Be2Ge2As3P in C2, No. 5, point defect As_P, in the growth that favours it most | ML-r2SCAN with HSE06 band edges (remark: further charges may be stable) | defect formation energy E^f for a mid-gap Fermi level 0.0 eV
BaSe(100)/cubic GaN(100) interface | ML-r2SCAN+rVV10 with HSE06 band edges | band offset VBM(BaSe) − VBM(GaN) 0.0 eV
Ca2ZnN2(001)/ZnSe(100) interface, coincidence cell 2 | ML-r2SCAN+rVV10 with HSE06 band edges | band offset VBM(Ca2ZnN2) − VBM(ZnSe) 0.9 eV
Ba3Mn3Fe2N7 in I4/mmm, No. 139 | ML-HSE | predicted E_g 0.0 eV
amorphous Al74Co10P10Y6 oxide | ML-r2SCAN+rVV10 (remark: a learned potential made the glass) | formation energy per atom -3.1 eV/atom
Hf5Te4(100)/cubic C(110) interface | ML-r2SCAN+rVV10 with HSE06 band edges (remark: this method failed a lab check) | Φ_Bn 4.1 eV
Y6Nb2Zn3Si6C in Pmm2, No. 25, (011) surface | ML-r²SCAN | work function φ 3.7 eV
amorphous aluminum phosphorus oxide (Al0.69P0.31O1.81) | ML-r2SCAN with HSE06's shift (remark: a learned potential made the glass; this method failed a lab check) | predicted optical band gap (Tauc) 6.5 eV
ZnTe(110) covered by PtZn | ML-r²SCAN | specific interfacial energy 1.0 J/m²
KAsI6 in R-3, interstitial I | ML-r2SCAN with HSE06 band edges (remark: further charges may be stable) | ε(0/+) − E_v 0.9 eV
AgScSe2 in I41/amd, No. 141, point defect Se_Sc | ML-r2SCAN with HSE06 band edges (remark: further charges may be stable) | ε(-/0) − E_v 0.3 eV
a-HfO2/Mg3La interface, interfacial oxygen 7 nm⁻² | ML-r²SCAN (remark: a learned potential made the glass; this method failed a lab check) | effective workfunction Φ_eff 3.3 eV